Calculated results with some random noise added

β-Ga2O3 [C2/m], F on O's site next to interstitial O / approximate hybrid DFT (HSE06) (remark: F_O–O_i(-1) has rearranged away from the named sites) / binding energy (positive if they attract) (Fermi level at the conduction band's bottom): 3.08 eV
InGaZnO4 [P2/m], Ga on Zn's site next to Ga on Zn's site, an ordered alloy / approximate hybrid DFT (HSE06) / binding energy (positive if they attract) (between neutral defects): -0.44 eV
cubic CdTe, P_Te-In_Cd complex / approximate hybrid DFT (HSE06) / binding energy (positive if they attract) (Fermi level at mid-gap): 0.43 eV
alpha-quartz SiO₂, C_Si-C_Si complex / approximate hybrid DFT (HSE06) (remark: C_Si–C_Si(0) may not be converged) / binding energy (positive if they attract) (between neutral defects): -0.5 eV